A fitted model's guesses (not simulated directly)

[ML-r²SCAN] Ba3Sb gate electrode on amorphous HfO2 (remark: a learned potential made the glass; this method failed a lab check): EWF = 3.22 eV